Rough figures, taken from calculations and perturbed at random

4H-SiC, single Sc atom replacing Si with the C interstitial as its nearest neighbour | approximate HSE06 | ε(-1/-2) − E_V 2.71 eV
m-ZrO2, interstitial O next to interstitial O | approximate HSE06 | binding energy at E_F = the conduction band's bottom -0.51 eV
wurtzite GaN, single Mg atom replacing Ga paired with the Li_i defect at nearest-neighbour distance | approximate HSE06 | binding energy of the 0 complex 0.63 eV
C (space group Fd-3m), O replacing a C atom beside N on the C site | approximate HSE06 | association energy for N_C(+1) + O_C(0) → N_C–O_C(+1) 3.1 eV